Machine-learning estimates, not calculations

With estimated r2SCAN+rVV10, we obtain for P21/c As2Se3(010) on Pm-3m BaZrO3(110) a work of separation per unit area of 0.58 J/m².
Calculations on Fm-3m Co(100) on P-6m2 TaN(11-20) with estimated r2SCAN+rVV10 yield a work of separation per unit area of 3.97 J/m².